| crystal | space group | functional | remark | top zone-centre optical mode [cm⁻¹] |
|---|---|---|---|---|
| Ti$_{2}$O$_{3}$(SO$_{4}$) | C2/m | ML-r2SCAN+rVV10 | without LO-TO splitting | 1241 |
| PrHfTiAlO7 | Fd-3m | ML-DFT-r2SCAN | without LO-TO splitting | 807 |